InGaAs (87.5% In)/Al0.25Ga0.75As0.75Sb0.25 on GaAs(001) | ML-HSE06 + spin-orbit coupling (remark: this method failed a lab check) | electron barrier from the first layer into the second: 0.84 eV
GaPdNi4 (space group I422), (001) face | ML-r²SCAN | surface energy: 2.01 J/m²
TiIr/CdZnTe2 (001) metal-semiconductor junction | ML-r²SCAN | interface energy: 0.84 J/m²
In2Ca3S4 (space group P-3m1) | ML-r²SCAN | electronic permittivity: 6.78
amorphous Nb10Zr90 | ML-r²SCAN (remark: a learned potential made the glass) | formation energy: 0.15 eV/atom
In4Se3As (space group P63mc), neutral In vacancy (VIn), μ_In at the In-rich limit | ML-r2SCAN+rVV10 | defect formation energy: 1.44 eV
GdInO3 (gadolinium indate) (space group P63cm) | ML-GGA-PBEsol | static permittivity: 13.7
La2ScGeBi (space group I4/mmm) | ML-r²SCAN | energy of formation: -0.92 eV per atom
BaPd2Cd2 (space group I4/mmm) | ML-r²SCAN | predicted band gap: 0.00 eV
In4YLi3 (space group R-3m), neutral In vacancy (VIn), μ_In at the In-rich limit | ML-r²SCAN | defect formation energy: 0.92 eV
Sb (0001) in contact with Y2SiO5 (001) (X2 oxyorthosilicate type) | ML-r2SCAN+rVV10 with HSE06 band edges | electron barrier: 3.79 eV
Al4Si3O12 (space group I4122), antisite Si on the Al sublattice (SiAl), under the most favorable growth conditions for the defect | ML-r2SCAN with HSE06 band edges (remark: further charges may be stable) | formation energy with Fermi level in mid gap: 0.50 eV
Sc2Tl3P6IrS18 (space group Fdd2) | ML-r2SCAN+rVV10 | energy of formation: -0.70 eV per atom
C10H7N3 (space group P-1), (001) surface, from the bulk band edges | ML-r²SCAN | ionization potential: 5.48 eV
cubic PbTe (100)/orthorhombic PbZrO3 (011) interface | ML-r2SCAN+rVV10 (remark: this method failed a lab check) | work of separation: 0.59 J/m²
C15H19NO4S (space group P21), absolute temperature 300 K | ML-r²SCAN | isotopically pure lattice thermal conductivity: 1.22 W/(m K)
amorphous Ge39S35As26 | ML-HSE (remark: a learned potential made the glass) | predicted gap without tail states: 1.82 eV
P42/mnm TiO2(110) on P63/mmc LiNbO2(0001) | ML-r2SCAN+rVV10 (remark: this method failed a lab check) | work of separation: 1.17 J/m²
monoclinic SrNb2O6 (010)/cubic Si (110) interface, coincidence cell 3 | ML-r2SCAN+rVV10 with HSE06 band edges | valence offset (film less substrate): -3.67 eV
Mg14ZnCuO16 (space group P4/mmm), Mg and Cu on each other's sites, charge: 0 | ML-r2SCAN+U | energy to exchange two nearby atoms: -0.23 eV
W (110) (Im-3m) contact on orthorhombic BiVO4 (010) | ML-r2SCAN+rVV10 with HSE06 band edges (remark: this method failed a lab check) | electron barrier: 0.43 eV
Ba3S2 (space group R-3m) | ML-r2SCAN+rVV10 | predicted band gap: 0.00 eV
amorphous Si0.52Bi0.42Ba0.06O1.05N0.45 | ML-r2SCAN with HSE06's shift (remark: a learned potential made the glass; this method failed a lab check) | predicted Tauc gap: 3.33 eV
Al7Ag2Zr3 (space group R-3m) | ML-r²SCAN | bulk modulus: 119 GPa